Machine-learning estimates, not calculations

1. SrSn(010)/Rb2Se(110): estimated r2SCAN+rVV10 (remark: this method failed a lab check: work of separation) work of separation 0.44 J/m²